Compound; Symmetry; Case; Method; Remark; Transition level above valence band (+1/0) [eV]
hexagonal CuDy₃GeSe₇; No. 173; Mg_Cu; ML-HSE06 hybrid DFT; "further charges may be stable; 4f levels left out"; 2.07